Estimates, from a fitted model

Each compound, then its ML-estimated band gap [eV]
Mg2Al3CrSe3S5 2.2
Ge₃Se₁₂Sm₄ 1.5
BBe₂HS₄ 4.3
CaP₈ 1.3
SbI₃Cl₇.₆Br₀.₄ 1.8
R3̄ CrSiTe₂.₁Se₀.₉ 0.57
Gd₁.₉Y₀.₁Pb₂O₇ 2.9
CaCoLaO₄ 2.2
H₉ReSr 3.7
Sn₀.₉Ge₀.₁Se 0.8
KLaS₄Si 3.9
P6₃/m BLu₂O₁₂V₃ 3.2
C2/c Cs3Bi1.96P0.04 0.23
Cu₂Zn₀.₉₇Cd₀.₀₃SnS₄ 1.5
Mg₃Sb₀.₈Bi₁.₂ 0.16
OTiN2 1.7